Values estimated by a neural network for known or invented materials (not first-principles results)

| formula | space group | system | theory | remark | result |
|---|---|---|---|---|---|
| non-crystalline Zr67B33 | - | - | ML-r²SCAN | a learned potential made the glass | density ρ 6.15 g/cm³ |
| CuMgGaSe3 | #9 | (010) slab | ML-r2SCAN+rVV10 | - | IP 5.28 eV |